Crystal & Space group & Method & Mean sound speed [km/s] \\
\hline
Ni3P2Se8 & P-3m1 & ML-r2SCAN+rVV10 & 1.66 \\
Rh3CaP2 & C2/m & ML-DFT-r2SCAN & 3.59 \\
Ag6Ni13Al5La9 & Cmmm & ML-DFT-r2SCAN & 2.19 \\
Hf4H2TeS & P-6m2 & ML-DFT-r2SCAN & 2.91 \\
Fe2Gd5 & C2/c & ML-DFT-r2SCAN & 1.70 \\
AuZnNb2 & P4/mmm & ML-DFT-r2SCAN & 2.42 \\
BaVSeS2 & Amm2 & ML-DFT-r2SCAN & 2.39 \\
Be3Ni5 & P4/mmm & ML-DFT-r2SCAN & 4.21 \\